ML estimates (not calculations).

Na4SnC2Se6 [C2] by ML-DFT-r2SCAN => electronic dielectric constant 5.19
amorphous Ti60Mg40 oxide by ML-DFT-r2SCAN (remark: a learned potential made the glass) => static relative permittivity 21.8
amorphous 91ZrO2–9ZnO (mol%) by ML-r2SCAN+rVV10 (remark: a learned potential made the glass) => gravimetric density 5.54 g/cm^3
ErY3La6Ba2C6 [#123] by ML-DFT-r2SCAN => bulk modulus K 43.7 GPa
amorphous 45ZrO2–28GeO2–27HfO2 (mol%) by ML-r2SCAN+rVV10 (remark: a learned potential made the glass) => gravimetric density 6.20 g/cm^3
Na2PaGe3Se10 [P21/c], (010) surface, from the bulk band edges by ML-DFT-HSE06 => ionization energy 5.79 eV
Mg2BaAs2 [#164], Ba interstitial (Ba_i) by ML-DFT-HSE06 (remark: further charges may be stable) => transition level ε(1+/0) measured from the VBM 1.67 eV
Ga3Nb (1 1 2) surface [#139] by ML-DFT-r2SCAN => γ_surf 1.38 J m-2
Al5LiO2N4 [#26], neutral O vacancy (VO), O-rich by ML-DFT-r2SCAN => ΔEf 6.80 eV
AgGa2CaF9 [#160], T = 300 K by ML-DFT-r2SCAN => isotopically pure κph 1.00 W m-1 K-1
PtSn2 deposited on GaN(000-1) by ML-r2SCAN with HSE06 band edges (remark: this method failed a lab check) => Ec − EF at the interface 1.56 eV
FeRh7 [I4/mmm], (101) surface by ML-DFT-r2SCAN => γ_surf 2.56 J m-2